* (110) HgMn(SeCN)₄ surface (I-4): ML-r2SCAN meta-GGA surface energy σ 0.10 J m-2
* Ta6V2Ir3Pd2Au7 (P4/mmm), (110) surface: ML-r2SCAN meta-GGA surface energy σ 1.82 J m-2
* (10-10) Sc₃BiSe₂ surface (P-3m1): ML-r2SCAN meta-GGA surface energy σ 0.75 J m-2
* (110) Al₃TlO surface (Pm-3m): ML-r²SCAN+rVV10 surface energy σ 0.55 J m-2